Approximate values: calculated results with some random noise added.

The energy at the Ga site in bulk GaN relative to the main interface site that approximate hybrid DFT (HSE06) assigns to Cd substituting for Ga or In at the In<sub>0.25</sub>Ga<sub>0.75</sub>N/GaN(0001) interface (incorporated dose: 2.85x10^14 at/cm2) (remark: a nearly equal site gives another shift) is 0.24 eV.
For the 3D migration barrier of Ge<sub>i</sub> migration in diamond-cubic Si (doubly positive) (remark: In r2SCAN, at the highest saddle, a mostly empty level lies below the host's valence edge, so the defect may not quite hold this charge there), approximate DFT (r2SCAN) yields about 1.11 eV.
Turning to Ru<sub>i</sub> migration in bixbyite O<sub>3</sub>Sc<sub>2</sub> (doubly positive) (remark: At the highest saddle the closed shell isn't the lowest electronic state; If the spin changes on the way, to 2 unpaired electrons, the barrier in r2SCAN could be as low as 3.01 eV; If the spin changes on the way, to 2 unpaired electrons, the barrier in HSE06 could be as low as 3.08 eV), the approximate DFT (r2SCAN) 3D migration barrier amounts to about 4.13 eV.
For the 3D migration barrier of migration of the Zr<sub>Y</sub>–v<sub>Y</sub> pair in bixbyite O<sub>3</sub>Y<sub>2</sub> (doubly negative), approximate DFT (r2SCAN) yields 3.16 eV.
Turning to the Hf-vacancy pair (Hf<sub>La</sub>–v<sub>O</sub>) in hexagonal La<sub>2</sub>O<sub>3</sub>, the approximate hybrid DFT (HSE06) metastable E<sub>c</sub> − ε(0/−1) amounts to about 0.7 eV.
Entry for interstitial O in monoclinic O<sub>2</sub>Zr (#14): approximate hybrid DFT (HSE06) metastable E<sub>c</sub> − ε(0/−1) = 2.64 eV.
Property: conduction band step from Si<sub>0.0625</sub>Ge<sub>0.9375</sub> to Hg<sub>0.125</sub>Zn<sub>0.875</sub>Se; system: the Si<sub>0.0625</sub>Ge<sub>0.9375</sub>–Hg<sub>0.125</sub>Zn<sub>0.875</sub>Se heterointerface, (110) orientation, at the in-plane lattice constant of Ge (remark: this method failed a lab check: barrier for electrons); approximate HSE06+SOC value: about 0.09 eV.
